Calculated results with some random noise added

Calculations on C on Al's site next to F on O's site in alpha-Al2O3 (space group R-3c) with approximate HSE (remark: C_Al–F_O(-3) has rearranged away from the named sites; C_Al–F_O can rearrange into a lower defect; the host may rearrange around C_Al(-3)) yield an association energy (positive = bound) for (C<sub>Al</sub>–F<sub>O</sub>)′′′ formed from C<sub>Al</sub>′′′ + F<sub>O</sub><sup>×</sup> of 5.39 eV. With approximate HSE, we obtain for the Va<sub>O</sub>–In<sub>Hf</sub> center in monoclinic HfO<sub>2</sub> an association energy (positive = bound) for (In<sub>Hf</sub>–Va<sub>O</sub>)′′ formed from In<sub>Hf</sub>′ + Va<sub>O</sub>′ of 1.59 eV. Calculations on the Sr<sub>Zr</sub>–Si<sub>Zr</sub> center in monoclinic ZrO<sub>2</sub> with approximate HSE (remark: the host may rearrange around Si_Zr–Sr_Zr(0); the host may rearrange around Sr_Zr(0)) yield an association energy (positive = bound) for neutral pair from neutral constituents of 1.11 eV. Calculations on Ge on Si's site next to Hf on Si's site in alpha-quartz SiO2 (space group P3221) with approximate HSE yield an association energy (positive = bound) for neutral pair from neutral constituents of 0.17 eV. With approximate HSE, we obtain for the C<sub>i</sub>–N<sub>Si</sub> center in Si an association energy (positive = bound) for neutral pair from neutral constituents of 3.14 eV. With approximate HSE, we obtain for interstitial C next to interstitial C in 4H-SiC (space group P63mc) an association energy (positive = bound) for (C<sub>i</sub>–C<sub>i</sub>)<sup>•</sup> formed from C<sub>i</sub><sup>×</sup> + C<sub>i</sub><sup>•</sup> of 4.32 eV.